None of the values below was calculated or measured; each is a machine-learned estimate of what the named method would yield. Some random noise has been added.

For substitutional Ge on the Zn site paired with one Bi atom in place of a host Se atom at nearest-neighbour distance in ZnSe, ML-HSE06 gives the binding energy (drop in energy from two distant neutral defects to one neutral pair) as 3.1 eV.
For reference, the ML-HSE06 binding energy (separated minus paired, all defects neutral) for a complex of Cr substituting for Be and one F atom in place of a host O atom at nearest-neighbour separation in BeO (P63mc) is 1.0 eV.
Evaluating the neutral-pair binding energy (positive when the pair is more stable than its separate neutral parts) for polar orthorhombic HfO2 with one Cr atom in an interstitial position sitting right next to an extra O atom between lattice sites with ML-HSE06 gives 4.5 eV.
According to ML-HSE06, the pair binding strength (energy by which the neutral pair lies below its separate neutral constituents) for the B adatom next to an extra Sc atom on the monolayer in monolayer WSe2 equals 3.7 eV.
The defect binding energy (pair and separate parts all uncharged, positive means bound) that ML-HSE06 assigns to one Br atom in place of a host O atom paired with substitutional Co on the Hf site at nearest-neighbour distance in HfO2 (Pca21) is about 5.7 eV.
The table lists the ML-HSE06 binding energy (neutral pair relative to its separate neutral parts, positive if bound) for Si at a site normally held by O and Ca on the Zr sublattice on neighbouring sites in HfZrO4 (Pc) as 3.59 eV.
When Be on the B sublattice immediately neighbouring O substituting for N in bulk hexagonal BN is treated with ML-HSE06, the association energy (energy released on pairing, with all species neutral) is about 5.68 eV.
Method: ML-HSE06; property: pair binding energy (energy of the isolated neutral defects minus that of the neutral pair); structure: the 1NN complex of the N adatom with W occupying one Mo site in monolayer MoSe2; value: 1.1 eV.
Property: neutral-pair binding energy; system: the nearest-neighbour configuration of one Cl atom in place of a host P atom and Te on the P sublattice in GaP; ML-HSE06 value: 0.2 eV.
